# Values estimated by a neural network (not first-principles results)

Cu2Ni3O5 [C2/m] by ML-r²SCAN+U+rVV10 (remark: without LO-TO splitting) -> highest-frequency Γ mode without LO–TO splitting 561 cm-1
ZnBeS2 [#33] by ML-r²SCAN+rVV10 (remark: without LO-TO splitting) -> highest-frequency Γ mode without LO–TO splitting 582 cm-1
lithium metathiogermanate [#44] by ML-r²SCAN+rVV10 (remark: without LO-TO splitting) -> highest-frequency Γ mode without LO–TO splitting 465 cm-1
BaMgO2 [#62] by ML-r²SCANh (remark: without LO-TO splitting) -> highest-frequency Γ mode without LO–TO splitting 628 cm-1
MgMnTi2O6 [#148] by ML-r²SCAN+U (remark: without LO-TO splitting) -> highest-frequency Γ mode without LO–TO splitting 690 cm-1
V6GaGe3Pt3Rh [#10] by ML-r²SCAN (remark: without LO-TO splitting) -> highest-frequency Γ mode without LO–TO splitting 289 cm-1
CsRb3Au4 [#25] by ML-r²SCAN+rVV10 (remark: without LO-TO splitting) -> highest-frequency Γ mode without LO–TO splitting 122 cm-1
Ca6SnO8 [#225] by ML-r²SCAN (remark: without LO-TO splitting) -> highest-frequency Γ mode without LO–TO splitting 541 cm-1
LiBaAgSiS4 [#82] by ML-r²SCAN+rVV10 (remark: without LO-TO splitting) -> highest-frequency Γ mode without LO–TO splitting 512 cm-1
Al6Tl4O15 [#113] by ML-r²SCAN (remark: without LO-TO splitting) -> highest-frequency Γ mode without LO–TO splitting 856 cm-1
NaBiNiWO6 [Pc] by ML-r²SCAN (remark: without LO-TO splitting) -> highest-frequency Γ mode without LO–TO splitting 841 cm-1
KNa2CaCd2(PO4)3 [#15] by ML-r²SCAN+U (remark: without LO-TO splitting) -> highest-frequency Γ mode without LO–TO splitting 1123 cm-1
CaBe6SiP6 [P212121] by ML-r²SCAN (remark: without LO-TO splitting) -> highest-frequency Γ mode without LO–TO splitting 633 cm-1
BaSn(PO4)2 [#5] by ML-r²SCAN (remark: without LO-TO splitting) -> highest-frequency Γ mode without LO–TO splitting 1164 cm-1
Ga3CrO6 [#148] by ML-r²SCAN+U (remark: without LO-TO splitting) -> highest-frequency Γ mode without LO–TO splitting 723 cm-1
RbKTe2 [#55] by ML-r²SCAN+rVV10 (remark: without LO-TO splitting) -> highest-frequency Γ mode without LO–TO splitting 170 cm-1
Zr2TiGaTeO10 [#4] by ML-r²SCAN0 (remark: without LO-TO splitting) -> highest-frequency Γ mode without LO–TO splitting 796 cm-1
Si5O9Te [P21] by ML-r²SCAN (remark: without LO-TO splitting) -> highest-frequency Γ mode without LO–TO splitting 1223 cm-1
RaCrFe2Se5 [#225] by ML-r²SCAN+rVV10 (remark: without LO-TO splitting) -> highest-frequency Γ mode without LO–TO splitting 278 cm-1
K2TlUSe4 [#10] by ML-r²SCAN+rVV10 (remark: without LO-TO splitting) -> highest-frequency Γ mode without LO–TO splitting 209 cm-1
Y4TaN5 [C2/m] by ML-r²SCAN (remark: without LO-TO splitting) -> highest-frequency Γ mode without LO–TO splitting 590 cm-1
Cd4SnGe3Sb3As4P [#1] by ML-r²SCAN (remark: without LO-TO splitting) -> highest-frequency Γ mode without LO–TO splitting 312 cm-1
SiBAsO6 [#1] by ML-r²SCAN (remark: without LO-TO splitting) -> highest-frequency Γ mode without LO–TO splitting 1189 cm-1
NaCa2IrO6 [#14] by ML-r²SCAN (remark: without LO-TO splitting) -> highest-frequency Γ mode without LO–TO splitting 731 cm-1